A fitted model's guesses for known or invented materials (not first-principles results):

According to ML-r2SCAN+rVV10 with HSE06 band edges, orthorhombic GeSe(100) with an orthorhombic NiGe(011) overlayer (remark: this method failed a lab check) has an n-type Schottky barrier of 0.7 eV.
According to ML-r2SCAN+rVV10 with HSE06 band edges, Fm-3m Ag(111) on Fm-3m NaBr(100) (remark: this method failed a lab check) has an n-type Schottky barrier of 2.1 eV.
According to ML-r2SCAN+rVV10 with HSE06 band edges, monoclinic ZrS3(001) with a cubic NiSi2(110) overlayer (remark: this method failed a lab check) has an n-type Schottky barrier of 0.2 eV.
According to ML-r2SCAN+rVV10 with HSE06 band edges, hexagonal CdBr2(0001) [4H polytype] with a hexagonal Ti2AlC(0001) overlayer (remark: this method failed a lab check) has an n-type Schottky barrier of 0.5 eV.